{"compound": "Zn2CuNiBa4", "space_group": "P-6m2, No. 187", "method": "ML-r2SCAN+rVV10", "energy of formation [eV/atom]": -0.10}
{"compound": "RhCoW2", "space_group": "P4/mmm, No. 123", "method": "ML-DFT-r2SCAN", "energy of formation [eV/atom]": 0.01}
{"compound": "Ta12O33Nb", "space_group": "C2, No. 5", "method": "ML-DFT-r2SCAN", "energy of formation [eV/atom]": -3.05}
{"compound": "SrSi4O9", "space_group": "C2, No. 5", "method": "ML-DFT-r2SCAN", "energy of formation [eV/atom]": -3.06}
{"compound": "Pt6Pd3Ni3Ti2", "space_group": "P3m1, No. 156", "method": "ML-DFT-r2SCAN", "energy of formation [eV/atom]": -0.48}
{"compound": "Sn4Rh3MnLa2", "space_group": "P-4m2, No. 115", "method": "ML-DFT-r2SCAN", "energy of formation [eV/atom]": -0.72}
{"compound": "Ru2NiZr3", "space_group": "P4/mmm, No. 123", "method": "ML-r2SCAN+rVV10", "energy of formation [eV/atom]": -0.57}
{"compound": "La3MgIn", "space_group": "Cmcm", "method": "ML-DFT-r2SCAN", "energy of formation [eV/atom]": -0.31}
{"compound": "Sn2Pd6Ca3", "space_group": "Im-3m, No. 229", "method": "ML-DFT-r2SCAN", "energy of formation [eV/atom]": -0.71}
{"compound": "Rh2AlFeO6", "space_group": "Pc, No. 7", "method": "ML-r2SCAN+U", "energy of formation [eV/atom]": -1.75}
{"compound": "Te3Pd6S", "space_group": "Cmcm, No. 63", "method": "ML-r2SCAN+rVV10", "energy of formation [eV/atom]": -0.27}
{"compound": "Pu11O14", "space_group": "Cm, No. 8", "method": "ML-DFT-r2SCAN", "energy of formation [eV/atom]": -3.21}